Estimates for ideal, clean interfaces

| Crystal | Method | Remark | Result |
|---|---|---|---|
| AuSn (0001) [P6_3/mmc] grown on TiB2 (10-11) [P6/mmm] | ML-predicted r2SCAN+rVV10 | - | work of interfacial separation 2.37 J/m^2 |
| Pm-3m LaSn3(100) on I41/amd Mo2N(001) | ML-predicted r2SCAN+rVV10 | - | work of interfacial separation 2.17 J/m^2 |
| Ba3SnO (100) [Pm-3m] grown on LiO (0001) [P6_3/mmc] | ML-predicted r2SCAN+rVV10 | this method failed a lab check: work of separation | work of interfacial separation 1.57 J/m^2 |
| Y5Ge3 (10-10) [P6_3/mcm] grown on BaNbO3 (100) [Pm-3m] | ML-predicted r2SCAN+rVV10 | - | work of interfacial separation 2.26 J/m^2 |
| InTe (100) [Fm-3m] grown on SnF4 (001) [I4/mmm] | ML-predicted r2SCAN+rVV10 | this method failed a lab check: work of separation | work of interfacial separation 0.33 J/m^2 |
| CrB (010) [Cmcm] grown on Sn (110) [I4_1/amd] | ML-predicted r2SCAN+rVV10 | - | work of interfacial separation 3.13 J/m^2 |
| P21/c MoO2(100) on Fm-3m NiSi2(110) | ML-predicted r2SCAN+rVV10 | - | work of interfacial separation 1.47 J/m^2 |
| IrGe (001) [Pnma] grown on MgPd (100) [Pm-3m] | ML-predicted r2SCAN+rVV10 | - | work of interfacial separation 2.93 J/m^2 |
| ZnF2 (100) [P4_2/mnm] grown on Cu2ZnSiS4 (010) [Pmn2_1] | ML-predicted r2SCAN+rVV10 | - | work of interfacial separation 0.37 J/m^2 |
| MgCu2 (110) [Fd-3m] grown on TaB (010) [Cmcm] | ML-predicted r2SCAN+rVV10 | - | work of interfacial separation 4.33 J/m^2 |
| Pnma PtSi(011) on P21/c Ag2SiS3(10-1) | ML-predicted r2SCAN+rVV10 | this method failed a lab check: work of separation | work of interfacial separation 0.81 J/m^2 |
| Pt3Ge (101) [I4/mcm] grown on Pd5B2 (100) [C2/c] | ML-predicted r2SCAN+rVV10 | - | work of interfacial separation 3.13 J/m^2 |
| Ta (110) [Im-3m] grown on SrAgP (0001) [P6_3/mmc] | ML-predicted r2SCAN+rVV10 | this method failed a lab check: work of separation | work of interfacial separation 2.68 J/m^2 |
| Nb2GaC (0001) [P6_3/mmc] grown on LaLuO3 (100) [Pnma] | ML-predicted r2SCAN+rVV10 | this method failed a lab check: work of separation | work of interfacial separation 2.12 J/m^2 |
| P-4m2 InGaAs2(112) [zincblende (110)] on Cmme Pb2OClF(010) | ML-predicted r2SCAN+rVV10 | - | work of interfacial separation 0.53 J/m^2 |
| BiPO4 (10-10) [P3_121] grown on La2O3 (0001) [P-3m1] | ML-predicted r2SCAN+rVV10 | - | work of interfacial separation 1.14 J/m^2 |
| SrPd2 (111) [Fd-3m] grown on Ca (110) [Fm-3m] | ML-predicted r2SCAN+rVV10 | - | work of interfacial separation 1.81 J/m^2 |
| P63mc MoN(10-11) on I4/mcm Mo2B(101) | ML-predicted r2SCAN+rVV10 | - | work of interfacial separation 4.9 J/m^2 |
| CuAu3 (111) [Pm-3m] grown on HfB2 (0001) [P6/mmm] | ML-predicted r2SCAN+rVV10 | - | work of interfacial separation 4.15 J/m^2 |
| C2/c LuNbO4(110) on Fm-3m NaI(100) | ML-predicted r2SCAN+rVV10 | - | work of interfacial separation 0.61 J/m^2 |
| ZrO2 (100) [P4_2/nmc] grown on Ba2HfS4 (001) [I4/mmm] | ML-predicted r2SCAN+rVV10 | - | work of interfacial separation 0.61 J/m^2 |
| CaCO3 (10-11) [R-3c] grown on HfZrO4 (102) [P2_1] [ferroelectric hafnia (210)] | ML-predicted r2SCAN+rVV10 | - | work of interfacial separation 1.34 J/m^2 |
| Im-3m W(110) on Cmcm BaPd(010) | ML-predicted r2SCAN+rVV10 | - | work of interfacial separation 1.86 J/m^2 |
| Cu (100) [Fm-3m] grown on PdS2 (001) [Pbca] | ML-predicted r2SCAN+rVV10 | this method failed a lab check: work of separation | work of interfacial separation 1.31 J/m^2 |
| P4/nmm Ta2Se(001) on Fd-3m Ti2C(110) | ML-predicted r2SCAN+rVV10 | - | work of interfacial separation 1.77 J/m^2 |
| Fm-3m InTe(111) on I41/a CaWO4(112) | ML-predicted r2SCAN+rVV10 | this method failed a lab check: work of separation | work of interfacial separation 0.45 J/m^2 |
| ZrRu (110) [Pm-3m] grown on YMg (110) [Pm-3m] | ML-predicted r2SCAN+rVV10 | - | work of interfacial separation 2.93 J/m^2 |
| P-6m2 TaN(10-11) on Fd-3m Co3O4(110) | ML-predicted r2SCAN+rVV10 | this method failed a lab check: work of separation | work of interfacial separation 4.18 J/m^2 |
| La (0001) [P6_3/mmc] grown on NbGa3 (001) [I4/mmm] | ML-predicted r2SCAN+rVV10 | - | work of interfacial separation 2.7 J/m^2 |
| LaRu2 (110) [Fd-3m] grown on NiSi2 (110) [Fm-3m] | ML-predicted r2SCAN+rVV10 | - | work of interfacial separation 3.57 J/m^2 |
| Im-3m Fe(100) on Pm-3m NbRh3(100) | ML-predicted r2SCAN+rVV10 | - | work of interfacial separation 4.7 J/m^2 |
| interface between Pb (001) and HfN (110) (rock salt type) | ML-predicted r2SCAN+rVV10 | this method has passed no lab check, and failed one on pairs that react | work of separation (WoS) 1.92 J/m^2 |